Approximate values from a learned model for materials that may not exist (not first-principles results)

Tl₂Ag₂GeO₅ (space group I4₁/amd) was studied in ML-r2SCAN+rVV10, where its predicted band gap equals 0.55 eV.